# A fitted model's guesses for known or invented materials (not first-principles results)

- interface of In0.3125Ga0.6875As0.6875P0.3125 with Zn0.875Mg0.125S0.6875Te0.3125 on a (110) Ge substrate: ML-HSE06 + spin-orbit coupling (remark: this method failed a lab check) conduction-band offset (second layer minus the first layer) 0.23 eV
- interface of Cd0.4375Zn0.5625Se with Al0.75In0.25P on a (001) Zn0.25Cd0.75Se substrate: ML-HSE06 + spin-orbit coupling (remark: this method failed a lab check) conduction-band offset (second layer minus the first layer) 0.27 eV
- interface of Ga0.125Al0.875N with Ga0.75In0.25N on a (0001) Cd0.125Zn0.875O substrate: ML-HSE06 + spin-orbit coupling (remark: this method failed a lab check) conduction-band offset (second layer minus the first layer) -1.55 eV
- In0.4375Ga0.5625P/Al0.0625Ga0.9375As on GaAs0.375P0.625(001): ML-HSE06 + spin-orbit coupling (remark: this method failed a lab check) conduction-band offset (second layer minus the first layer) -0.06 eV
- interface of Hg0.5625Cd0.4375S0.625Se0.375 with Ga0.8125Al0.1875As on a (001) GaP substrate: ML-HSE06 + spin-orbit coupling (remark: this method failed a lab check) conduction-band offset (second layer minus the first layer) 1.30 eV
- interface of Zn0.9375Cd0.0625O with Ga0.8125In0.1875N on a (10−10) GaN substrate: ML-HSE06 + spin-orbit coupling (remark: this method failed a lab check) conduction-band offset (second layer minus the first layer) 0.01 eV
- interface of GaAs with ZnTe0.6875Se0.3125 on a (001) Zn0.125Cd0.875Se substrate: ML-HSE06 + spin-orbit coupling (remark: this method failed a lab check) conduction-band offset (second layer minus the first layer) 0.85 eV
- interface of Ge0.03125Si0.96875 with Ge0.625Si0.375 on a (110) Ge substrate: ML-HSE06 + spin-orbit coupling (remark: this method failed a lab check) conduction-band offset (second layer minus the first layer) 0.37 eV
- interface of Zn0.625Mg0.375O with Al0.75In0.25N on a (0001) GaN substrate: ML-HSE06 + spin-orbit coupling (remark: this method failed a lab check) conduction-band offset (second layer minus the first layer) -0.09 eV
- interface of Al0.3125Ga0.6875As0.4375P0.5625 with In0.5Al0.1875Ga0.3125P on a (001) GaAs substrate: ML-HSE06 + spin-orbit coupling (remark: this method failed a lab check) conduction-band offset (second layer minus the first layer) 0.10 eV
- interface of GaAs with Mg0.4375Zn0.5625Se on a (001) ZnSe substrate: ML-HSE06 + spin-orbit coupling (remark: this method failed a lab check) conduction-band offset (second layer minus the first layer) 0.21 eV
- interface of In0.25Al0.6875Ga0.0625As0.4375P0.5625 with InSb on a (001) Si0.125Ge0.875 substrate: ML-HSE06 + spin-orbit coupling (remark: this method failed a lab check) conduction-band offset (second layer minus the first layer) -0.41 eV